# A fitted model's guesses for known or invented materials (not first-principles results)

[ML-r²SCAN] RaNp(PO4)2 (space group C2/c), at 300 K: lattice thermal conductivity κ_pure of isotopically pure material = 1.60 W m⁻¹ K⁻¹
[ML-r²SCAN] CsLi₄NbO₅ (space group #2), temperature: 300: mean κ_lat at room temperature with no phonon–isotope scattering (r2SCAN phonon BTE) = 2.34 W m⁻¹ K⁻¹
[ML-r²SCAN] KMoO₂(AsO₄) (space group #62), calculated at 300 K: lattice thermal conductivity κ_pure of isotopically pure material = 1.33 W m⁻¹ K⁻¹
[ML-r²SCAN+rVV10] TcC₄H₆S₄ (space group #143): mean κ_lat at room temperature with no phonon–isotope scattering (r2SCAN phonon BTE) = 2.26 W m⁻¹ K⁻¹
[ML-r²SCAN+rVV10] BaZn₂P₂ (space group #164): mean κ_lat at room temperature with no phonon–isotope scattering (r2SCAN phonon BTE) = 6.1 W m⁻¹ K⁻¹
[ML-r²SCAN+U] Sr₃Fe₃VSi₂O₁₄ (space group #2), calculated at 300 K: lattice thermal conductivity κ_pure of isotopically pure material = 1.51 W m⁻¹ K⁻¹
[ML-r²SCAN] CdHg₂S₃ (space group #36), temperature: 300: mean κ_lat at room temperature with no phonon–isotope scattering (r2SCAN phonon BTE) = 0.62 W m⁻¹ K⁻¹
[ML-r²SCAN] Li₃Te (space group #82), calculated at 300 K: lattice thermal conductivity κ_pure of isotopically pure material = 1.38 W m⁻¹ K⁻¹
[ML-r²SCAN+rVV10] ZnB₂As₂Se₂S₃ (space group #2), calculated at 300 K: lattice thermal conductivity κ_pure of isotopically pure material = 5.0 W m⁻¹ K⁻¹
[ML-r²SCAN] ZnGaPS (space group Pmn21), temperature: 300: mean κ_lat at room temperature with no phonon–isotope scattering (r2SCAN phonon BTE) = 32.2 W m⁻¹ K⁻¹
[ML-r²SCAN] LiAgZnSnSe4 (space group Pc), temperature: 300: mean κ_lat at room temperature with no phonon–isotope scattering (r2SCAN phonon BTE) = 1.69 W m⁻¹ K⁻¹
[ML-r²SCAN] BaGePtSe₆ (space group #149), calculated at 300 K: lattice thermal conductivity κ_pure of isotopically pure material = 1.65 W m⁻¹ K⁻¹
[ML-r²SCAN+rVV10] ordered Mg₀.₂₅Hg₀.₅Zn₀.₂₅Se (space group #121), temperature: 300: mean κ_lat at room temperature with no phonon–isotope scattering (r2SCAN phonon BTE) = 0.80 W m⁻¹ K⁻¹
[ML-r²SCAN+rVV10] MnGa6Pt15Se25 (space group P-1), at 300 K: lattice thermal conductivity κ_pure of isotopically pure material = 6.1 W m⁻¹ K⁻¹
[ML-r²SCAN+rVV10] ScSb₃Se₆ (space group #11): mean κ_lat at room temperature with no phonon–isotope scattering (r2SCAN phonon BTE) = 0.98 W m⁻¹ K⁻¹
[ML-r²SCAN] Sr₂Pb(HSO₃)₂(SO₃)₂ (space group #2), calculated at 300 K: lattice thermal conductivity κ_pure of isotopically pure material = 0.98 W m⁻¹ K⁻¹
[ML-r²SCAN] Li₃YCo₂Zr₂N₆ (space group #8), calculated at 300 K: lattice thermal conductivity κ_pure of isotopically pure material = 7.4 W m⁻¹ K⁻¹
[ML-r²SCAN] Ga₄SnO₈ (space group #69), calculated at 300 K: lattice thermal conductivity κ_pure of isotopically pure material = 12.9 W m⁻¹ K⁻¹
[ML-r²SCAN+rVV10] ordered CaBe₃Te₂.₅S₁.₅ (space group #2), calculated at 300 K: lattice thermal conductivity κ_pure of isotopically pure material = 2.98 W m⁻¹ K⁻¹
[ML-r²SCAN+U] BaCuCr₂O₈ (space group #148), calculated at 300 K: lattice thermal conductivity κ_pure of isotopically pure material = 2.17 W m⁻¹ K⁻¹
[ML-r²SCAN] Sr₂Mn₃O₈ (space group #166), calculated at 300 K: lattice thermal conductivity κ_pure of isotopically pure material = 15.5 W m⁻¹ K⁻¹
[ML-r²SCAN] BiCa₂TlO₆ (space group #176), calculated at 300 K: lattice thermal conductivity κ_pure of isotopically pure material = 2.54 W m⁻¹ K⁻¹
[ML-r²SCAN] Rb₁₂Ca₂Pb₃Se₁₂O₂ (space group #2), calculated at 300 K: lattice thermal conductivity κ_pure of isotopically pure material = 0.318 W m⁻¹ K⁻¹
[ML-r²SCAN] BaLi₃CeP₄Se (space group #2), calculated at 300 K: lattice thermal conductivity κ_pure of isotopically pure material = 2.58 W m⁻¹ K⁻¹
[ML-r²SCAN] Ca₂ScHgAsO₇ (space group #58), calculated at 300 K: lattice thermal conductivity κ_pure of isotopically pure material = 3.8 W m⁻¹ K⁻¹
[ML-r²SCAN] Ba₂As₂TeO₉ (space group #2), calculated at 300 K: lattice thermal conductivity κ_pure of isotopically pure material = 1.27 W m⁻¹ K⁻¹
[ML-r²SCAN+rVV10] GaGeS₃ (space group #12), calculated at 300 K: lattice thermal conductivity κ_pure of isotopically pure material = 5.4 W m⁻¹ K⁻¹
[ML-r²SCAN] Ge₂Si₃As (space group #166), calculated at 300 K: lattice thermal conductivity κ_pure of isotopically pure material = 40 W m⁻¹ K⁻¹
[ML-r²SCAN] CaGe8O17 (space group P-1), at 300 K: lattice thermal conductivity κ_pure of isotopically pure material = 4.7 W m⁻¹ K⁻¹
[ML-r²SCAN+rVV10] Mg₂Al₂Te₂Se₃ (space group #164), calculated at 300 K: lattice thermal conductivity κ_pure of isotopically pure material = 3.6 W m⁻¹ K⁻¹
[ML-r²SCAN+rVV10] Gd2NbO5 (space group Pnma): mean κ_lat at room temperature with no phonon–isotope scattering (r2SCAN phonon BTE) = 6.4 W m⁻¹ K⁻¹
[ML-r²SCAN+rVV10] BaCeCuSe3 (space group P32), at 300 K: lattice thermal conductivity κ_pure of isotopically pure material = 1.41 W m⁻¹ K⁻¹